Surrogate-model predictions

Pmmn TaNi3(100) on P42/mnm MoO2(101) was studied in ML-r²SCAN+rVV10, where its W_sep equals 3 J m-2. Within ML-r²SCAN+rVV10, Rb2O(100) (Fm-3m) covered by NaBr(100) (Fm-3m) is found to have a W_sep of 0.2 J m-2. Within ML-r²SCAN+rVV10, Na3P(0001) (P63/mmc) covered by TlAgTe(001) (Pnma) is found to have a W_sep of 1 J m-2. TaAs(103) (I41md) covered by MnGa(001) (P4/mmm) was studied in ML-r²SCAN+rVV10, where its W_sep equals 3 J m-2. Tb(10-11) (P63/mmc) covered by Ni3C(01-12) (R-3c) was studied in ML-r²SCAN+rVV10, where its W_sep equals 4 J m-2. Rb2TeCl6(110) (Fm-3m) covered by Nb5Ge3(110) (I4/mcm) was studied in ML-r²SCAN+rVV10 (remark: this method failed a lab check: work of separation), where its W_sep equals 1.4 J m-2. Ta5N6(10-10) (P63/mcm) covered by Ni3Ge(100) (Pm-3m) was studied in ML-r²SCAN+rVV10, where its W_sep equals 5.2 J m-2. Al3Sc(111) on top of WO2(100) was studied in ML-r²SCAN+rVV10 (remark: this method has passed no lab check, and failed one on pairs that react), where its W_sep equals 2.2 J m-2. Im-3m V(110) on P63/mcm Sc5Ge3(10-11) was studied in ML-r²SCAN+rVV10, where its W_sep equals 3 J m-2. Within ML-r²SCAN+rVV10, RuO2(110) (P42/mnm) covered by Ti(10-10) (P63/mmc) is found to have a W_sep of 7 J m-2. HfZrO4(10-2) (P21) [ferroelectric hafnia (210)] covered by CuAlO2(11-20) (P63/mmc) was studied in ML-r²SCAN+rVV10, where its W_sep equals 2 J m-2. AgMg(110) on top of LaOCl(001) was studied in ML-r²SCAN+rVV10 (remark: this method failed a lab check: a work of adhesion's change between two substrates), where its W_sep equals 0.3 J m-2. Pm-3m FeCo(110) on P6222 NbGe2(10-10) was studied in ML-r²SCAN+rVV10, where its W_sep equals 3.4 J m-2. CaCd2Sb2(0001) (P-3m1) covered by IrO2(101) (P42/mnm) was studied in ML-r²SCAN+rVV10 (remark: this method failed a lab check: work of separation), where its W_sep equals 1.2 J m-2. RbAu(110) (Pm-3m) covered by TiB(001) (Pnma) was studied in ML-r²SCAN+rVV10 (remark: this method failed a lab check: work of separation), where its W_sep equals 1.6 J m-2. Within ML-r²SCAN+rVV10, Ru(10-11) (P63/mmc) covered by Re(0001) (P63/mmc) is found to have a W_sep of 6.2 J m-2. Within ML-r²SCAN+rVV10, KI(110) (Fm-3m) covered by NbIr(100) (P4/mmm) (remark: this method failed a lab check: work of separation) is found to have a W_sep of 0.9 J m-2. Ho(0001) (P63/mmc) covered by NdZn(111) (Pm-3m) was studied in ML-r²SCAN+rVV10, where its W_sep equals 2.5 J m-2. Al3Sc(111) on top of V-terminated V3Si(001) was studied in ML-r²SCAN+rVV10 (remark: this method has passed no lab check, and failed one on pairs that react), where its W_sep equals 3.3 J m-2. VB(010) (Cmcm) covered by Mo3B2(100) (P4/mbm) was studied in ML-r²SCAN+rVV10, where its W_sep equals 6.8 J m-2. Within ML-r²SCAN+rVV10, SrCO3(100) (Pnma) covered by Ta2Ni(110) (I4/mcm) (remark: this method failed a lab check: work of separation) is found to have a W_sep of 1.5 J m-2. GaP(110) (F-43m) covered by ZrTe(10-10) (P-6m2) was studied in ML-r²SCAN+rVV10 (remark: this method failed a lab check: work of separation), where its W_sep equals 0.4 J m-2. YScO3(110) (Pnma) covered by CoGa(110) (Pm-3m) was studied in ML-r²SCAN+rVV10 (remark: this method failed a lab check: work of separation), where its W_sep equals 0.9 J m-2. Within ML-r²SCAN+rVV10, CaMoO4(101) (I41/a) covered by Rh(111) (Fm-3m) (remark: this method failed a lab check: work of separation) is found to have a W_sep of 0.9 J m-2. GaSe(0001) (P-6m2) covered by Sb2Te2Se(0001) (R-3m) was studied in ML-r²SCAN+rVV10, where its W_sep equals 0.2 J m-2. Within ML-r²SCAN+rVV10, Pm-3m VTc(110) on P4/mmm NbIr(100) is found to have a W_sep of 5.2 J m-2. Ti2InN(0001) (P63/mmc) covered by Au(110) (Fm-3m) was studied in ML-r²SCAN+rVV10, where its W_sep equals 4 J m-2. PtGe2(110) (Pnnm) covered by BaNb4O6(001) (P4/mmm) was studied in ML-r²SCAN+rVV10, where its W_sep equals 1 J m-2. SiS2(010) (Ibam) covered by SrMnO3(100) (Pm-3m) was studied in ML-r²SCAN+rVV10, where its W_sep equals 0.6 J m-2. Within ML-r²SCAN+rVV10, LaYO3(001) (Pnma) covered by ZnSe2(110) (Pa-3) is found to have a W_sep of 1.3 J m-2. R-3 Pd20Te7(11-20) on P4/nmm ZrS(001) was studied in ML-r²SCAN+rVV10, where its W_sep equals 1 J m-2. Within ML-r²SCAN+rVV10, Li2Se(110) (Fm-3m) covered by Sn(100) (I41/amd) (remark: this method failed a lab check: work of separation) is found to have a W_sep of 0.5 J m-2.